Surrogate-model predictions

| crystal | symmetry | system | theory | remark | result |
|---|---|---|---|---|---|
| 4H-silicon carbide | - | interstitial vanadium atom next to an As atom occupying a Si lattice site | ML-predicted HSE06 | shallow levels aren't counted | (+1/0) defect level above the top of the valence band 2.48 eV |
| cubic Y2O3 | Ia-3 | Ge on Y's site next to Zn on Y's site | surrogate HSE06 | shallow levels aren't counted | ε(+1/0) above the valence band maximum 1.06 eV |
| cubic BN | - | first-neighbour pair formed by Hf at a site normally held by B and Na at a site normally held by B | ML-estimated HSE06 | shallow levels aren't counted | ε(0/-1) referenced to the valence band edge 1.67 eV |
| alpha-quartz SiO2 | P3221 | nearest-neighbor pair of a Sc_Si substitution and a Na atom occupying a Si site | ML-predicted HSE06 | shallow levels aren't counted | 0/-1 thermodynamic level (from VBM) 2.19 eV |
| wurtzite AlN | - | As on N's site next to interstitial Fe | ML-predicted HSE06 | shallow levels aren't counted | +2/+1 level relative to the VBM 1.61 eV |
| bixbyite In2O3 | - | C_O-S_O pair | ML-HSE06 | shallow levels aren't counted | energy of the +4/+2 transition above the valence band top 1.99 eV |
| hexagonal La2O3 | P-3m1 | tungsten substituting for lanthanum beside carbon substituting for lanthanum | ML-HSE06 | shallow levels aren't counted | energy of the -2/-3 transition above the valence band top 4.12 eV |
| germanium | - | sulfur on the germanium site beside substitutional lanthanum on the germanium sublattice | ML-HSE06 | shallow levels aren't counted | 0/-1 level, VBM-referenced 0.59 eV |
| zinc-blende BAs | - | N on As's site next to a vacancy of As | estimated HSE06 | shallow levels aren't counted | 0/-1 thermodynamic level (from VBM) 1.14 eV |
| ferroelectric orthorhombic HfO2 | - | In_Hf-In_Hf complex | ML-estimated HSE06 | shallow levels aren't counted | transition level above valence band (0/-2) 1.11 eV |
| zinc-blende CdTe | F-43m | complex of As on the Te sublattice and P substituting for Te at nearest-neighbour separation | estimated HSE06 | shallow levels aren't counted | 0/-2 level relative to the VBM 0.57 eV |
| diamond | - | complex of a beryllium atom occupying a carbon site and a Mn_i interstitial | ML-predicted HSE06 | shallow levels aren't counted | 0/-1 thermodynamic level (from VBM) 3.23 eV |
| monoclinic ZrO2 | P21/c | substitutional Ti on the Zr site and substitutional B on the Zr site on neighbouring sites | ML-predicted HSE06 | shallow levels aren't counted | thermodynamic charge transition level (-2/-3) from the valence band 5.06 eV |
| bulk 2H-MoS2 | - | carbon atom occupying a sulfur site paired with yttrium substituting for molybdenum | surrogate HSE06 | shallow levels aren't counted | location of ε(0/-1) above the valence band edge 0.23 eV |
| corundum (Al2O3) | - | Se on O's site next to a vacancy of O | ML-predicted HSE06 | shallow levels aren't counted | ε(0/-1) − E_V 7.39 eV |
| wurtzite GaN | - | nearest-neighbor pair of a Na atom at an interstitial site and Cl substituting for N | surrogate HSE06 | shallow levels aren't counted | ε(+3/+1) − E_V 2.54 eV |
| InGaZnO4 | P2/m | Y replacing an In atom beside K at an In site, an ordered alloy | surrogate HSE06 | shallow levels aren't counted | location of ε(+1/0) above the valence band edge 0.3 eV |
| tetragonal SrTiO3 | - | complex of the K_i defect and a single Zr atom replacing Sr at nearest-neighbour separation | estimated HSE06 | shallow levels aren't counted | thermodynamic charge transition level (+2/+1) from the valence band 3.29 eV |
| litharge-type SnO | - | C on Sn's site next to Nb on Sn's site | estimated HSE06 | shallow levels aren't counted | transition level above valence band (+3/+1) 0.04 eV |
| SiGe, ordered as zinc blende (the real alloy is random) | - | V_Ge defect next to one Zn atom in place of a host Si atom | estimated HSE06 | shallow levels aren't counted | transition level above valence band (-1/-2) 0.57 eV |
| HfZrO4 | Pc | Be-on-Hf substitution with one Ti atom in place of a host Hf atom as its nearest neighbour, an ordered alloy | ML-HSE06 | shallow levels aren't counted | ε(-2/-3) referenced to the valence band edge 4.11 eV |
| ceria (CeO2) | Fm-3m | K_i defect as a nearest neighbour of Cd substituting for Ce | estimated HSE06 | shallow levels aren't counted | transition level above valence band (+2/+1) 0.39 eV |
| cubic InP | F-43m | Zr_In substitution next to a F_i interstitial | estimated HSE06 | shallow levels aren't counted | +2/0 charge-state transition energy above the VBM 0.05 eV |
| zinc-blende GaAs | F-43m | Sn on Ga's site next to Ti on Ga's site | ML-predicted HSE06 | shallow levels aren't counted | (+2/+1) level measured from the valence band maximum 0.41 eV |
| wurtzite BeO | - | B on Be's site next to Na on Be's site | ML-predicted HSE06 | shallow levels aren't counted | transition level above valence band (-2/-4) 8.91 eV |
| alpha-quartz GeO2 | P3121 | tellurium on the oxygen site beside a lanthanum atom occupying a germanium site | estimated HSE06 | shallow levels aren't counted | +1/0 ionization level above the VBM 2.65 eV |
| zircon, ZrSiO4 | - | Lu on the Zr sublattice immediately neighbouring substitutional Te on the O site | estimated HSE06 | shallow levels aren't counted | +5/+3 thermodynamic level (from VBM) 0.13 eV |
| hafnon, HfSiO4 | - | nearest-neighbor pair of substitutional Y on the Si sublattice and Sn on the Si site | surrogate HSE06 | shallow levels aren't counted | position of the -1/-2 level above the VBM 6.56 eV |
| 2H-WS2 | - | Be_W substitutional defect with the Nb-on-W substitution as its nearest neighbour | ML-predicted HSE06 | shallow levels aren't counted | transition level for -2/-3 relative to the VBM 1.29 eV |
| Si-I | - | Cd substituting for Si as a nearest neighbour of Au occupying one Si site | ML-estimated HSE06 | shallow levels aren't counted | location of ε(-1/-2) above the valence band edge 1.09 eV |
| B3 AlAs | - | extra, interstitial O atom beside Cu substituting for Al | surrogate HSE06 | shallow levels aren't counted | 0/-1 ionization level above the VBM 0.46 eV |
| rhombohedral LaAlO3 | - | Zn at an Al site beside Li substituting for Al | ML-estimated HSE06 | shallow levels aren't counted | transition level above valence band (-2/-3) 1.24 eV |